A fitted model's guesses for possibly hypothetical materials (not first-principles results):

At the ML-r2SCAN level, Ir1 P1 Pr1 in I41md shows an optical reflectivity R at 633 nm of 48.7 %.

At the ML-r2SCAN level, Ag2 Al1 Mg7 Rh5 in P6322 shows an absorption cross section per particle volume (C_abs/V) for a small sphere immersed in water, 700 to 1350 nm of 5.25 μm²/μm³.

At the ML-r2SCAN level, Al15 B1 N16 in P3m1 shows a predicted minimum direct band gap of 4.19 eV.

At the ML-r2SCAN level, BiZrTeO6 in P-42m shows an optical reflectivity R at 550 nm of 14.5 %.

At the ML-r2SCAN level, Bi4 Ni1 Pd6 Te4 in P3m1 shows a smallest eigenvalue of the unscreened plasma frequency tensor of 3.38 eV.

According to ML-PBEsol, H20 Mg5 Os3 in I-4 has an E of 94 GPa.

According to ML-r2SCAN, the (001) surface of As1 Ge1 P1 Zn1 in I212121 has a predicted electronic band gap of the surface of 0.76 eV.

At the ML-r2SCAN+rVV10 level, cubic NdCd(111)/cubic ScF3(100) shows a shortest nearest-neighbor distance across the interface of 2.36 Å.